Rough figures, taken from calculations and perturbed at random

approximate HSE06 gives He atom at an interstitial site, q = 0 in bixbyite Sc2O3 a kinetic barrier to long-range diffusion (in all three dimensions) of 1.28 eV.

approximate r2SCAN gives S on interstitial sites [+2] in SnO2 (rutile) a migration energy (along [0 0 1]) of 1.66 eV.

approximate HSE06 gives He(i)^0 in GeO2 (rutile) a migration barrier (along [0 0 1]) of 0.12 eV.

approximate HSE06 gives Mn migration by the interstitial mechanism in ZrSiO4 (space group I41/amd) (zircon-type, charge 0, unpaired electrons: 3) a migration barrier (along [0 0 1]) of 0.18 eV.

approximate r2SCAN gives interstitial vanadium diffusion in zinc-blende boron nitride (+2 charge state, unpaired electrons: 3) (remark: If the spin changes on the way, to 1 unpaired electrons, the barrier in r2SCAN could be as low as 1.42 eV; If the spin changes on the way, to 1 unpaired electrons, the barrier in HSE06 could be as low as 1.44 eV) a migration barrier (in all three dimensions) of 2.42 eV.

approximate HSE06 predicts that Pd migration by the interstitial mechanism in Y2O3 (space group Ia-3) (bixbyite, charge +2, unpaired electrons: 2) (remark: If the spin changes on the way, to 0 unpaired electrons, the barrier in r2SCAN could be as low as 1.27 eV; If the spin changes on the way, to 0 unpaired electrons, the barrier in HSE06 could be as low as 1.28 eV) has a rate-limiting migration barrier (in all three dimensions) of 1.91 eV.

approximate r2SCAN gives mobile interstitial Sb with charge +3 in In2O3 (space group Ia-3) (bixbyite) (remark: In r2SCAN a form with the displaced host atom further from the guest, or the host further rearranged, lies up to 0.4 eV below the lowest compact form) a diffusion barrier (in all three dimensions) of 1.51 eV.

approximate HSE06 predicts that the +3 state of interstitially diffusing Cr in HfO2 (monoclinic, unpaired electrons: 3) has a hopping barrier for long-range diffusion (along [1 0 1]) of 2.41 eV.

approximate r2SCAN gives Ni migration by the vacancy mechanism in Ag (space group Fm-3m) (fcc, on Ag's site, paired with a vacancy of Ag) a hopping barrier for long-range diffusion (in all three dimensions) of 1.05 eV.

approximate r2SCAN predicts that the Ag interstitial with charge +1 in rhombohedral LiTaO3 has a hopping barrier for long-range diffusion (in all three dimensions) of 1.96 eV.

approximate r2SCAN gives interstitially diffusing In, q = +1 in HfSiO4 (zircon-type) a migration barrier (along [0 0 1]) of 0.09 eV.

approximate r2SCAN predicts that Sn migration by the interstitial mechanism in CdTe (space group F-43m) (zinc-blende, charge +2) has a migration enthalpy (in all three dimensions) of 0.96 eV.